Rough figures, taken from calculations and perturbed at random.

If approximate HSE06 is used for nitrogen hopping between interstitial positions in bixbyite In2O3 (Ia-3, +3 charge state), the resulting migration barrier (in all three dimensions) is 1.10 eV.
Turning to Pmc21 AlInN2(010) [wurtzite (10-10)] on P42/mnm MnF2(110), the approximate r2SCAN+rVV10 with HSE06 band edges valence offset (film less substrate) amounts to 0.41 eV.
The approximate r2SCAN+rVV10 number for the unrelaxed work of separation of the Ru(10-11)/1L WSe2 junction is 1.46 J/m².
[approximate r2SCAN+rVV10 with HSE06 band edges] The hole barrier from the lower sheet into the upper for a vertical ScOBr/MoSe2 heterostructure of monolayers (remark: this method failed a lab check: barrier for holes) is about 2.24 eV.
Within approximate r2SCAN+rVV10, the work of separation for the Ti2AlN(0001)/Ba4As2O(101) interface (remark: this method failed a lab check: work of separation) comes to about 1.65 J/m².
Based on approximate HSE06, the binding energy (positive if they attract) (between neutral defects) for the N_O–H_i complex in m-ZrO2 is estimated at about 4.55 eV.
The approximate dielectric-dependent hybrid + SOC functional places the hole barrier from the first layer into the second for the NaNbO3–K0.5Ag0.5TaO3 heterointerface, pseudomorphic on SrTiO3(001) at -0.4 eV.
Applied to a film of MgGeP2(100) on CaCN2(01-12), approximate r2SCAN+rVV10 with HSE06 band edges gives the valence offset (film less substrate) as 1.48 eV.
For F on O's site next to Ge on Y's site in cubic Y2O3 (Ia-3), approximate r2SCAN gives the lowest energy found relative to the nearest pair (charge +2, 4.47 Å apart) as about 0.6 eV.
The approximate r2SCAN data give the activation energy of diffusion for vacancy-mediated copper diffusion on the gold sublattice in fcc Au (Fm-3m) as 0.7 eV.
The approximate HSE06 prediction for the binding energy (positive if they attract) (Mg_Zr(-2) + v_O(0) → Mg_Zr–v_O(-2)) of Mg on Zr's site next to a vacancy of O in monoclinic ZrO2 (P21/c) is about 0.13 eV.
The hole barrier from the first layer into the second obtained with approximate HSE06 + SOC for the In0.5Ga0.5Sb–In0.0625Al0.9375Sb heterointerface, pseudomorphic on GaSb(001) is 0.68 eV.
